Predictions of a model fitted to DFT for real and hypothetical materials (not simulated directly)

compound  space group  case  theory  remark  result
SrZr2N6  P-31m  (10-11) surface, from the bulk band edges  ML-r2SCAN  -  ionization potential (IP) 4.54 eV
rhombohedral CdGa4As4S  R3m  F incorporated on the S sublattice (F_S)  ML-HSE06  further charges may be stable  (0/-1) CTL above the VBM 0.96 eV
monolayer InSe/Fe(110)  -  -  ML-r2SCAN+rVV10  -  work per unit area to rigidly separate the interface 2.31 J/m²
monoclinic Nb8C4N3  C2/m  neutral N vacancy (V_N), in the nitrogen-rich limit  ML-r2SCAN  -  E_f 2.01 eV
rhombohedral NiSi(AlO3)2 (10-14) surface  R-3  -  ML-r2SCAN  -  ionization potential (IP) 6.59 eV
monoclinic strontium lanthanum zinc oxide (SrLa2ZnO5)  C2/m  -  ML-r2SCAN+rVV10  -  bulk modulus B 123 GPa
AlAsP (12.5% P)–In0.0625Ga0.9375As0.9375P0.0625 heterointerface, pseudomorphic on Si0.21875Ge0.78125(001)  -  -  ML-HSE06 with spin–orbit coupling  this method failed a lab check  valence band offset Ev(AlAs0.875P0.125) − Ev(In0.0625Ga0.9375As0.9375P0.0625) -0.65 eV
rhombohedral Hf3B4N  R-3m  -  ML-r2SCAN  -  heat of formation -1.24 eV per atom
orthorhombic AlSBr (010) surface  Pca21  -  ML-r2SCAN+rVV10  -  ionization potential (IP) 7.42 eV
orthorhombic Sr-Ni-Ir-Al compound SrNiIrAl5 (100) surface  Imm2  -  ML-r2SCAN  -  electron work function 4.08 eV
Tl5YS4  C2/m  -  ML-HSEsol  -  high-frequency relative permittivity 8.6
La4Ta11  P-3m1  (0001) surface  ML-r2SCAN+rVV10  -  electron work function 2.76 eV
R-3c LaAlO3(01-12) on Fm-3m K2Pt(110), fit 2  -  -  ML-r2SCAN+rVV10 with HSE06 band edges  -  valence band offset Ev(LaAlO3) − Ev(K2Pt) -1.56 eV
cubic manganese chromium sulfide (Mn6CrS8)  Fm-3m  -  ML-r2SCAN  without LO-TO splitting  highest-frequency Γ mode without LO–TO splitting 305 cm-1
Ca3TlPbBr6Cl3  P-1  -  ML-r2SCAN+rVV10  -  heat of formation -1.99 eV per atom
monoclinic calcium beryllium titanium nitride (CaBe3TiN4)  Cm  -  ML-HSE06  -  high-frequency relative permittivity 5.46